BiCu2Se2(AsSe4) (Pnma), T = 300 K; ML-r²SCAN; heat-carrier mean free path (median) 13 nm
KHf2N3 (I4/mmm), T = 300 K; ML-r²SCAN; heat-carrier mean free path (median) 43 nm
MnIn2RuO6 (R3), T = 300 K; ML-r²SCAN+U; heat-carrier mean free path (median) 54 nm
SnGe2O6 (P42/mnm), T = 300 K; ML-r²SCAN+U; heat-carrier mean free path (median) 60 nm
ErCu3O2(PuO3)2Cl (Pmmn), T = 300 K; ML-r²SCAN; heat-carrier mean free path (median) 10 nm
Cu2MgIn2S5 (C2221), T = 300 K; ML-r²SCAN; heat-carrier mean free path (median) 161 nm
Ga3O3(VO4) (R3m), T = 300 K; ML-r²SCAN; heat-carrier mean free path (median) 26 nm
Zn16W7MoO32 (C2), T = 300 K; ML-r²SCAN; heat-carrier mean free path (median) 23 nm